Estimates from a network trained on simulations for real and hypothetical materials (not first-principles results).

ML-r2SCAN meta-GGA run on amorphous Ca37Nb27La25Ir11 oxynitride with 54% N (remark: a learned potential made the glass) finished: static dielectric constant = 20.8
ML-r2SCAN meta-GGA run on Hf0.75Zr0.25O0.615N0.923 glass (remark: a learned potential made the glass) finished: static dielectric constant = 27.1
ML-r2SCAN meta-GGA run on amorphous B50Al29Si21 oxide (remark: a learned potential made the glass) finished: static dielectric constant = 4.46
ML-r2SCAN meta-GGA run on B0.47Al0.33Si0.2O0.834N0.511 glass (remark: a learned potential made the glass) finished: static dielectric constant = 6.24
ML-r2SCAN meta-GGA run on 61.1WO3–22.9Nb2O5–16Ta2O5 glass (mol%) (remark: a learned potential made the glass) finished: static dielectric constant = 15.3
ML-r2SCAN meta-GGA run on Nb0.86Ta0.14ON glass (remark: a learned potential made the glass) finished: static dielectric constant = 31.2
ML-r2SCAN meta-GGA run on Ga19Ge5In9Se67 glass (remark: a learned potential made the glass) finished: static dielectric constant = 12.8
ML-r2SCAN meta-GGA run on 47ZrO2–27.3TeO2–9.3Ta2O5–16.4GeO2 glass (mol%) (remark: a learned potential made the glass) finished: static dielectric constant = 17.4
ML-r2SCAN meta-GGA run on 44.3Ta2O5–44.3La2O3–11.3TiO2 glass (mol%) (remark: a learned potential made the glass) finished: static dielectric constant = 21.3
ML-r2SCAN meta-GGA run on Si30Te41S29 glass (remark: a learned potential made the glass) finished: static dielectric constant = 7.9
ML-r2SCAN meta-GGA run on Al0.93Y0.07O0.6N0.6 glass (remark: a learned potential made the glass) finished: static dielectric constant = 10.3
ML-r2SCAN meta-GGA run on 72.9ZrO2–17.6Y2O3–9.4HfO2 glass (mol%) (remark: a learned potential made the glass) finished: static dielectric constant = 22.3
ML-r2SCAN meta-GGA run on Si0.54Y0.46O1.018N0.501 glass (remark: a learned potential made the glass) finished: static dielectric constant = 12.7
ML-r2SCAN meta-GGA run on Ti42C25N25H8 glass (2.905 g/cm3) (remark: a learned potential made the glass) finished: static dielectric constant = 16.1
ML-r2SCAN meta-GGA run on 69.1La2O3–12.7Al2O3–18.2ZrO2 glass (mol%) (remark: a learned potential made the glass) finished: static dielectric constant = 24.4
ML-r2SCAN meta-GGA run on Zr0.86Mg0.1Sr0.04O1.423N0.291 glass (remark: a learned potential made the glass) finished: static dielectric constant = 24.3
ML-r2SCAN meta-GGA run on 81.4TiO2–15.5ZrO2–3.1Nb2O5 glass (mol%) (remark: a learned potential made the glass) finished: static dielectric constant = 30.5
ML-r2SCAN meta-GGA run on amorphous Co47Si35Zr18 oxynitride with 6% N (remark: a learned potential made the glass) finished: static dielectric constant = 10.4
ML-r2SCAN meta-GGA run on Ga22Ge13Te65 glass (remark: a learned potential made the glass) finished: static dielectric constant = 20.6
ML-r2SCAN meta-GGA run on amorphous Zr64Al36 oxide (remark: a learned potential made the glass) finished: static dielectric constant = 18.5
ML-r2SCAN meta-GGA run on amorphous Ti62Te23Ta15 oxide (remark: a learned potential made the glass) finished: static dielectric constant = 25.6
ML-r2SCAN meta-GGA run on 51.8Al2O3–26.8Ta2O5–21.4TiO2 glass (mol%) (remark: a learned potential made the glass) finished: static dielectric constant = 13.0
ML-r2SCAN meta-GGA run on 77.3HfO2–16Nb2O5–6.7In2O3 glass (mol%) (remark: a learned potential made the glass) finished: static dielectric constant = 19.9
ML-r2SCAN meta-GGA run on 81.5SiO2–8.7Y2O3–9.8ZrO2 glass (mol%) (remark: a learned potential made the glass) finished: static dielectric constant = 6.51